| Formula | Space group | System | Functional | Remark | ε(0/−1) − Ev [eV] |
|---|---|---|---|---|---|
| Au2O10Se3 | Cmc2_1, #36 | Co substituting for Au | ML-DD-RSH-CAM | further charges may be stable | 2.40 |
| GeO4Sn | I4_1md, #109 | Ni substituting for Sn | ML-r2SCAN with HSE06 band edges | further charges may be stable | 1.73 |
| AgCsF4LiRb | P2_1, #4 | F monovacancy | ML-DD-RSH-CAM | further charges may be stable | 6.38 |
| CuGeInSe4 | I-4, #82 | N substituting for Se | ML-r2SCAN+rVV10 with HSE06 band edges | further charges may be stable | 0.68 |
| Cd2SeTe | Cm, #8 | As substituting for Se | ML-r2SCAN+rVV10 with HSE06 band edges | further charges may be stable | 0.25 |
| Cu2Mg7S8 | P-3m1, #164 | Lu substituting for Cu | ML-HSE06 hybrid DFT | further charges may be stable | 2.88 |
| HgTe4Zn3 | P-43m, #215 | N substituting for Te | ML-r2SCAN with HSE06 band edges | further charges may be stable | 0.06 |
| Ga2S4Te | I4/m, #87 | Cl substituting for S | ML-r2SCAN+rVV10 with HSE06 band edges | further charges may be stable | 1.64 |
| AlHf2Pd2Sb | I-42d, #122 | C substituting for Sb | ML-r2SCAN with HSE06 band edges | further charges may be stable | 0.12 |
| HILi2O | Pnma, #62 | Ho substituting for Li | ML-HSE06 hybrid DFT | further charges may be stable; 4f levels left out | 5.25 |
| AsBePSi | Cc, #9 | Li substituting for Be | ML-r2SCAN with HSE06 band edges | further charges may be stable | 0.06 |
| AsCaCu | P6_3/mmc, #194 | Sn substituting for As | ML-HSE06 hybrid DFT | further charges may be stable | 0.00 |